ML estimates for possibly hypothetical materials (not calculations):

## Zr8Ge7IrO32 (I-4)
ML-HSE06 results
predicted band gap: 2.42 eV